Machine-learned estimates follow: all values approximate what the named method would give, and none is a calculation or measurement. Some random noise has been added.

For the pairing energy (neutral defects, isolated defects minus complex) of interstitial Ag next to interstitial W in zinc-blende AlAs (F-43m), ML-predicted DFT-HSE06 yields 0.2 eV.
Using ML-predicted DFT-r2SCAN, we find that the relaxed separation work (lower of the values for leaving the impurity on the film or on the substrate) for the TiN(001)/fluorite-type NiSi2(110) stack with B at 12.2 atoms per nm² between the layers (remark: not checked against measurements) is 0.8 J/m².
The table lists the ML-predicted DFT-r2SCAN relaxed interfacial work of separation for the Ir(111)/Fe2P-type Pd2Si(11-21) junction incorporating an amount of N equivalent to 0.88 ML (remark: not checked against measurements) as 0.8 J/m².
With exchange and correlation described by ML-predicted DFT-r2SCAN, the work of adhesion (energy per area to part the interface into relaxed surfaces, leaving the impurity where the energy is lower) for Sn(100) bonded to anti-anatase-type Mo2N(101) with 3.9e14 atoms/cm² of F in between (remark: not checked against measurements) is 0.8 J/m².
